IrPSe4 (C2/m) was studied in ML-r2SCAN+rVV10, where its shear-wave speed cs equals 2.0 km/s.
Within ML-DFT (r2SCAN), SrZr2O5 (Cmcm) is found to have a shear-wave speed cs of 3.1 km/s.
Ba2Y4Mg5Te12S (Cm) was studied in ML-r2SCAN+rVV10, where its shear-wave speed cs equals 2.0 km/s.
BaTl3 (Pmmn) was studied in ML-DFT (r2SCAN), where its shear-wave speed cs equals 1.11 km/s.
Within ML-DFT (r2SCAN), Ca5Hf3Al2Ni10Pt (R3m) is found to have a shear-wave speed cs of 2.4 km/s.
RhIn3 (P63/mmc) was studied in ML-DFT (r2SCAN), where its shear-wave speed cs equals 1.9 km/s.
Within ML-DFT (r2SCAN), Sc5Gd3S8 (R-3m) is found to have a shear-wave speed cs of 3.2 km/s.
Y2Pt3GaNi4 (P-4m2) was studied in ML-DFT (r2SCAN), where its shear-wave speed cs equals 2.1 km/s.
Within ML-DFT (r2SCAN), Ca2Ti7O18 (P-1) is found to have a shear-wave speed cs of 3.8 km/s.
ScZr4W (Cmmm) was studied in ML-DFT (r2SCAN), where its shear-wave speed cs equals 2.3 km/s.
Bi2Pd6GeP (P4) was studied in ML-DFT (r2SCAN), where its shear-wave speed cs equals 1.6 km/s.
Within ML-DFT (r2SCAN), La2HfPd3Ge4 (F-43m) is found to have a shear-wave speed cs of 2.0 km/s.
Within ML-DFT (r2SCAN), Mg4Zn2In5 (P2/m) is found to have a shear-wave speed cs of 1.8 km/s.
Within ML-DFT (r2SCAN), Pt3GaB (P41) is found to have a shear-wave speed cs of 1.7 km/s.
Zr5Si2Ni3PtRh4 (P-3) was studied in ML-DFT (r2SCAN), where its shear-wave speed cs equals 2.8 km/s.
Within ML-DFT (r2SCAN), Ce3Hf4NpO4 (Cc) is found to have a shear-wave speed cs of 2.5 km/s.